Surrogate-model predictions

Formula & Space group & Case & Functional & Migration barrier [eV] \\
\hline
zincblende boron nitride & - & Au$_{i}$ migration, neutral charge state & surrogate r²SCAN & 1.26 \\
rutile germanium oxide & - & Be$_{i}$ migration, 2+ charge state & ML-HSE06 & 0.71 \\
ZnTe (zinc telluride) & - & diffusion of the O$_{Te}$-V$_{Te}$ complex, neutral charge state & ML-r²SCAN & 2.02 \\
tetragonal stannous oxide & - & Nb$_{i}$ migration, 3+ charge state & estimated HSE06 & 1.02 \\
bixbyite indium sesquioxide & - & diffusion of the Fe$_{In}$-V$_{In}$ complex, 1- charge state & ML-estimated r²SCAN & 2.34 \\
hexagonal lanthanum(III) oxide & - & diffusion of the Na$_{La}$-V$_{La}$ complex, 5- charge state & estimated r²SCAN & 1.6 \\
bixbyite yttrium(III) oxide & - & W$_{i}$ migration, neutral charge state & ML-estimated HSE06 & 1.78 \\
GaAs (gallium(III) arsenide) & - & Mn$_{i}$ migration, neutral charge state & estimated r²SCAN & 0.43 \\
3C-carborundum & - & diffusion of the S$_{Si}$-V$_{Si}$ complex, 2- charge state & surrogate r²SCAN & 4.89 \\
Si (elemental silicon) & - & Cr$_{i}$ migration, 2+ charge state & surrogate r²SCAN & 0.85 \\
Ge (germanium) & - & diffusion of the Te$_{Ge}$-V$_{Ge}$ complex, neutral charge state & surrogate r²SCAN & 1.26 \\
garnet Y$_{3}$Al$_{5}$O$_{12}$ & - & Ga$_{i}$ migration, 3+ charge state & ML-r²SCAN & 0.87 \\
Ru & P63/mmc & Cr migration by the vacancy mechanism, hcp, on Ru's site, paired with a vacancy of Ru & ML-estimated r²SCAN & 2.16 \\
GaN (gallium(III) nitride) & - & W$_{i}$ migration, 4+ charge state & ML-predicted r²SCAN & 1.47 \\
corundum aluminium oxide & - & Sn$_{i}$ migration, 2+ charge state & ML-r²SCAN & 2.63 \\
diamond-cubic carbon & - & S$_{i}$ migration, 2- charge state & estimated HSE06 & 4.03 \\